1. MoI2 (molybdenum diiodide) in Cmc21: ML-r2SCAN+U+rVV10 m_h 3.4 m0
2. FeSb2S4F in C2/m: ML-r2SCAN+rVV10 m_h 0.97 m0
3. Na3Mg2Be10As3H18 in P-3m1: ML-r2SCAN m_h 1.32 m0
4. Rb2TlPaTe4 in C2221: ML-r2SCAN+rVV10 m_h 0.96 m0
5. Ca3Ga2As2S2 in P63/mmc: ML-r2SCAN m_h 0.296 m0
6. Li2S3O6 in P-1: ML-r2SCAN+rVV10 m_h 5.4 m0
7. Rb2CaO(Te2O7) in Pnma: ML-r2SCAN+U m_h 8.8 m0
8. Cs5HfThF13 in P-4: ML-r2SCAN m_h 27.7 m0
9. K2CuSnO4 in P21: ML-r2SCAN m_h 7.2 m0
10. FrLi6Tl3In3Br19 in C2: ML-r2SCAN+rVV10 m_h 2.58 m0
11. Mg32Te21Se3I16 in Pbca: ML-r2SCAN+rVV10 m_h 1.44 m0
12. Se2Br in C2/m: ML-r2SCAN+rVV10 m_h 0.75 m0